Surrogate-model predictions (not first-principles results).

Compound, Space group, System, Functional, Remark, (+/0) thermodynamic transition level above the valence band edge [eV]
barium magnesium oxide BaMgO2, No. 63, point defect Mg_Ba, ML-r²SCAN with HSE06 band edges, further charges may be stable, 0.71
indium aluminum antimonide InAlSb2, No. 160, point defect V_Sb, ML-HSE06, further charges may be stable, 0.27